According to ML-r2SCAN+rVV10, amorphous Li36.2B15.7Hf2.2O45.9 (remark: a learned potential made the glass) has a density of 2.8 g/cm³.
According to ML-r2SCAN+rVV10, amorphous Al–Si–Hf–O–N (33.1 at.% Al, 3.6 at.% Si, 2.8 at.% Hf, 56.9 at.% O and 3.6 at.% N) (remark: a learned potential made the glass) has a density of 3.7 g/cm³.
According to ML-r2SCAN+rVV10, amorphous Zr59Zn41 oxide (remark: a learned potential made the glass) has a density of 5.5 g/cm³.
At the ML-r2SCAN+rVV10 level, amorphous GaGeSe (atomic ratio Ga:Ge:Se = 37:30:33) (remark: a learned potential made the glass) shows a density of 5.0 g/cm³.
At the ML-r2SCAN+rVV10 level, amorphous Hf28.3Si5O66.7 (remark: a learned potential made the glass) shows a density of 8.4 g/cm³.
At the ML-r2SCAN+rVV10 level, amorphous InGeSe (atomic ratio In:Ge:Se = 9:52:39) (remark: a learned potential made the glass) shows a density of 5.1 g/cm³.
At the ML-r2SCAN+rVV10 level, amorphous La24.3Ti10.8Ca3.5O61.5 (remark: a learned potential made the glass) shows a density of 5.5 g/cm³.
According to ML-r2SCAN+rVV10, amorphous Si–Al–O–N (23 at.% Si, 18.1 at.% Al, 30 at.% O and 28.8 at.% N) (remark: a learned potential made the glass) has a density of 2.9 g/cm³.
At the ML-r2SCAN+rVV10 level, amorphous In27.8La7.5Si3.9O60.8 (remark: a learned potential made the glass) shows a density of 6.3 g/cm³.
According to ML-r²SCAN, MoZrB glass (atomic ratio Mo:Zr:B = 53:10:37) (remark: a learned potential made the glass) has a density of 8.2 g/cm³.
According to ML-r2SCAN+rVV10, amorphous Si42B24Sr23P11 oxide (remark: a learned potential made the glass) has a density of 2.8 g/cm³.
According to ML-r2SCAN+rVV10, amorphous Al20.3Ta14.1O65.6 (remark: a learned potential made the glass) has a density of 5.6 g/cm³.
According to ML-r2SCAN+rVV10, amorphous Ge13Sb54Te33 (remark: a learned potential made the glass) has a density of 5.9 g/cm³.
At the ML-r2SCAN+rVV10 level, amorphous Zr24Sr9.1Ti3.3O63.6 (remark: a learned potential made the glass) shows a density of 5.0 g/cm³.
At the ML-r2SCAN+rVV10 level, amorphous SrAsSe (atomic ratio Sr:As:Se = 40:8:52) (remark: a learned potential made the glass) shows a density of 4.6 g/cm³.
At the ML-r2SCAN+rVV10 level, amorphous Si25.8W4.2Y2.3O67.7 (remark: a learned potential made the glass) shows a density of 3.0 g/cm³.
According to ML-r²SCAN, CoZrCrTa glass (atomic ratio Co:Zr:Cr:Ta = 42:41:11:6) (remark: a learned potential made the glass) has a density of 8.0 g/cm³.
According to ML-r2SCAN+rVV10, amorphous Si76P17B7 oxide (remark: a learned potential made the glass) has a density of 2.2 g/cm³.
At the ML-r2SCAN+rVV10 level, amorphous Si77Y12La11 oxide (remark: a learned potential made the glass) shows a density of 3.1 g/cm³.
According to ML-r2SCAN+rVV10, amorphous P19.2Ba16.4O64.4 (remark: a learned potential made the glass) has a density of 4.2 g/cm³.
According to ML-r2SCAN+rVV10, amorphous Si23.7Sr7.9Ge4.3O64 (remark: a learned potential made the glass) has a density of 3.0 g/cm³.
At the ML-r2SCAN+rVV10 level, amorphous Ba24.7La20.2O55.1 (remark: a learned potential made the glass) shows a density of 5.7 g/cm³.
At the ML-r2SCAN+rVV10 level, amorphous B71Ca16Si13 oxynitride with 32% N (remark: a learned potential made the glass) shows a density of 2.3 g/cm³.
According to ML-r²SCAN, ScFeMo glass (atomic ratio Sc:Fe:Mo = 77:12:11) (remark: a learned potential made the glass) has a density of 4.0 g/cm³.
At the ML-r2SCAN+rVV10 level, amorphous In23.9Sn10.4Ge3O62.7 (remark: a learned potential made the glass) shows a density of 6.6 g/cm³.
At the ML-r2SCAN+rVV10 level, amorphous Hf–B–Si–O–N (19.8 at.% Hf, 8.3 at.% B, 7.9 at.% Si, 56.3 at.% O and 7.7 at.% N) (remark: a learned potential made the glass) shows a density of 6.5 g/cm³.
At the ML-r2SCAN+rVV10 level, amorphous La23.9Zn13.6P3.7O58.8 (remark: a learned potential made the glass) shows a density of 5.9 g/cm³.
According to ML-r2SCAN+rVV10, amorphous B66Al15Mg12Zr7 oxynitride with 50% N (remark: a learned potential made the glass) has a density of 2.6 g/cm³.
At the ML-r2SCAN+rVV10 level, amorphous Si20.5Y10.4La5O64.1 (remark: a learned potential made the glass) shows a density of 3.9 g/cm³.
According to ML-r2SCAN+rVV10, amorphous Hf17.2Zr10.1Ta5.2O67.5 (remark: a learned potential made the glass) has a density of 8.1 g/cm³.
At the ML-r2SCAN+rVV10 level, amorphous GeAsTeSe (atomic ratio Ge:As:Te:Se = 41:7:28:24) (remark: a learned potential made the glass) shows a density of 5.1 g/cm³.
According to ML-r2SCAN+rVV10, amorphous GeSbSeS (atomic ratio Ge:Sb:Se:S = 14:6:28:52) (remark: a learned potential made the glass) has a density of 3.2 g/cm³.